Estimates for ideal, clean interfaces

crystal	method	remark	result
GaAs(111)B on a BaCu4S3(010) substrate	ML-predicted r²SCAN+rVV10	-	work of separation (WoS) 0.86 J/m^2
LaPb3(110) on a Pt2Si(100) substrate	ML-predicted r²SCAN+rVV10	-	work of separation (WoS) 2.19 J/m^2
HfRu(110) on a PtGe2(101) substrate	ML-predicted r²SCAN+rVV10	-	work of separation (WoS) 3.44 J/m^2
LuRh2(100) on a Rh2O3(100) substrate	ML-predicted r²SCAN+rVV10	this method failed a lab check: work of separation	work of separation (WoS) 3.85 J/m^2
Pm-3n V3Sb(100) on Pnma Co2Si(001)	ML-predicted r²SCAN+rVV10	-	work of separation (WoS) 4.32 J/m^2
Nb2Se(001) on a RbSmO2(10-11) substrate	ML-predicted r²SCAN+rVV10	this method failed a lab check: work of separation	work of separation (WoS) 0.77 J/m^2
MoB2(01-12) on a Ru7B3(10-10) substrate	ML-predicted r²SCAN+rVV10	-	work of separation (WoS) 4.74 J/m^2
HgIn(11-20) on a TaNi3(010) substrate	ML-predicted r²SCAN+rVV10	-	work of separation (WoS) 3.25 J/m^2
Ta5Si3(110) on a Pt2Si(101) substrate	ML-predicted r²SCAN+rVV10	-	work of separation (WoS) 4.19 J/m^2
Im-3m Ta(111) on Fm-3m AgBr(100)	ML-predicted r²SCAN+rVV10	this method failed a lab check: work of separation	work of separation (WoS) 2.53 J/m^2
P21/c MoO2(10-1) on P3121 GaPO4(0001)	ML-predicted r²SCAN+rVV10	this method failed a lab check: work of separation	work of separation (WoS) 1.51 J/m^2
V(110) bonded to rock salt-structured NbN(001)	ML-predicted r²SCAN+rVV10	this method has passed no lab check, and failed one on pairs that react	interfacial cleavage energy 3.7 J/m^2
Ti2GaN(0001) on an AlAsO4(0001) substrate	ML-predicted r²SCAN+rVV10	this method failed a lab check: work of separation	work of separation (WoS) 4.77 J/m^2
Hf5Ge3(10-10) on a ZrRu(110) substrate	ML-predicted r²SCAN+rVV10	-	work of separation (WoS) 4.27 J/m^2
Pbcn FeAl3Si2(110) on R-3m KLaTe2(0001)	ML-predicted r²SCAN+rVV10	this method failed a lab check: work of separation	work of separation (WoS) 0.34 J/m^2
I4/mmm HfH2(101) on P6/mmm TiB2(0001)	ML-predicted r²SCAN+rVV10	-	work of separation (WoS) 4.03 J/m^2